Estimates for ideal, clean interfaces

[surrogate r2SCAN+rVV10] tetragonal BaAu₂O₄(110)/orthorhombic Ca₂Sn(100) stack: ideal work of separation (W_sep) = 3.11 J/m2
[surrogate r2SCAN+rVV10] hexagonal YCu₅(0001)/hexagonal V₂AlC(0001) stack: ideal work of separation (W_sep) = 4.55 J/m2